Estimates, from a fitted model

# ML-estimated Hill shear modulus [GPa]; ML-estimated energy of formation [eV/atom]
Li0.02Zn1.98Sn0.4Ge0.6 | 33.7 -0.04
SnSi3S4 | 19.9 -0.58
Zr2Ge | 85 -0.84
Rh3S0.4Se1.6Pb2 | 40.6 -0.35
Au0.06La7Rh2.94 | 13.7 -0.56
Ca0.97Ti0.52Si1.3Ge0.2O5 | 58 -3.19
Ba3C3S2O15 | 22.1 -2.23
Ca3Al3P5 | 39.1 -1.10
Al0.2Si0.8H0.016O1.972 | 41.5 -3.17
C2OsSr2 | 37.9 -0.19
Zr6N5 | 124 -1.80
Zr2GaSbPt2 | 68 -1.09
PdNb | 77 -0.32
Zr0.92Lu0.08 | 36.3 -0.06
La1.9Mg0.1CuO4 | 68 -2.94
Pt2NiCe | 47.4 -0.82